ordered Hg₀.₅Mg₀.₅Te [No. 115] (for T = 300 K) was studied in ML-r²SCAN+rVV10, where its median free path (heat carriers) equals 15.6 nm.